ML-r2SCAN+U gives BeScYCaO4 [C2/c] a mean phonon frequency of 361 1/cm.

ML-DFT-r2SCAN predicts that Mg6NiAsIr4Pd5 [P-3m1] has an imaginary dielectric function ε2 (interband only) at 1 eV of 40.8.